Estimates, from a fitted model

Table. ML-estimated Debye temperature [kelvin].
TmBr3 | 140
La0.98Y0.02Ag0.4Te2 | 200
Co0.625Mn0.625Ge (space group P213) | 400
Heusler NbRu2Sn | 370
Sc2Ir2O7 | 450
Mn3.38Ga0.62 (space group I4/mmm) | 420
Ce3Si3Ir | 260
Y0.5Gd0.5PO4 | 500
CaAgGe (space group P63mc) | 290
AsGaPt5 | 260
Fe0.83Ir0.17Si2 | 650
B3OsO8 | 400
Sn0.82Mo0.18 | 220
NdP2Rh2 | 360
P3W2 | 490
TaAlTe5 | 160
NbGaRh2 | 320
BaSr3Mn4O12 | 460
BOs4P12 | 520
BaZnS | 260
Y2IrRu2 | 240
Ca2RhAl | 250
BaBe2Pd2 | 250
H2S3O6 | 230